Mg2Cu3Si in P63cm by ML-r²SCAN → shear modulus 66 GPa
C5H6N2O4 in C2/c by ML-GW (G0W0 from r2SCAN) → estimated band gap 5.90 eV